AgYSiO₄(011) surface (#14), from the bulk band edges / ML-DFT-HSE06 / IP: 6.45 eV